A fitted model's guesses for possibly hypothetical materials (not calculations)

Calculations on Ba₂I₈Ru (C2/m) with ML-r2SCAN shifted to the HSE06 gap yield a long-wavelength limit of the optical refractive index n_∞ of 2.4.
With ML-r2SCAN shifted to the HSE06 gap, we obtain for B₃S₁₆Tb₃Tl₃ (Ibam) a long-wavelength limit of the optical refractive index n_∞ of 2.5.
Calculations on H₁₆N₂O₂₄ (P-1) with ML-r2SCAN+rVV10 shifted to the HSE06 gap yield a long-wavelength limit of the optical refractive index n_∞ of 1.59.
Calculations on BiRbTe₂ (R-3m) with ML-r2SCAN shifted to the HSE06 gap yield a long-wavelength limit of the optical refractive index n_∞ of 3.3.
Calculations on Mg₂Se₄Sn (P4₁22) with ML-r2SCAN+rVV10 shifted to the HSE06 gap yield a long-wavelength limit of the optical refractive index n_∞ of 2.6.
With ML-r2SCAN shifted to the HSE06 gap, we obtain for AgBa₂O₄Sb (Fmm2) a long-wavelength limit of the optical refractive index n_∞ of 2.1.
With ML-r2SCAN shifted to the HSE06 gap, we obtain for Al₂₀FeO₄₈Y₁₁ (F222) a long-wavelength limit of the optical refractive index n_∞ of 1.8.
With ML-r2SCAN shifted to the HSE06 gap, we obtain for B₄CaCs₂O₁₆Si₄ (Iba2) a long-wavelength limit of the optical refractive index n_∞ of 1.59.